Q: What does ML-DFT (r2SCAN) give for tetragonal KRbNa2Gd2Ta2O10 (P4/nmm)?
A: The bulk elastic modulus is 83 GPa.

Task: estimate the ML-r²SCAN+U result for tetragonal MnGeBO5 (I41/amd).
Answer: bulk elastic modulus 199 GPa